Surrogate-model predictions

LuIr2(111) grown on Al4CO4(110) by surrogate r²SCAN+rVV10 (remark: this method failed a lab check: work of separation) => work of separation 2.08 J/m²
hexagonal NbN(10-11) grown on La2BiO2(103) by surrogate r²SCAN+rVV10 => work of separation 2.01 J/m²
Sb2Te2Se(0001) grown on V2O5(001) by surrogate r²SCAN+rVV10 => work of separation 0.31 J/m²
P4/mmm TaRu(101) on C2/m Zn2V2O7(110) by surrogate r²SCAN+rVV10 (remark: this method failed a lab check: work of separation) => work of separation 2.46 J/m²
SrNb4O6(001) grown on BaNbO3(100) by surrogate r²SCAN+rVV10 => work of separation 2.92 J/m²
hexagonal La(0001) grown on Na3PaF8(110) by surrogate r²SCAN+rVV10 (remark: this method failed a lab check: work of separation) => work of separation 1.01 J/m²
TaN-ended Ta2N(10−11) covered by Rh(111) by surrogate r²SCAN+rVV10 (remark: this method has passed no lab check, and failed one on pairs that react) => work of separation 3.96 J/m²
Im-3m Mo(110) on Fm-3m Co2MnSi(110) by surrogate r²SCAN+rVV10 => work of separation 4.93 J/m²